Machine-learning estimates, not calculations

surrogate HSE predicts that a defect pair of a La-on-Hf substitution and a Si-on-O substitution (LaHf–SiO) in monoclinic HfO2 (space group P2_1/c) has a pairing energy for (La_Hf-Si_O)^1- from La_Hf^1- + Si_O^0 (energy cost of separating the pair) of 0.71 eV.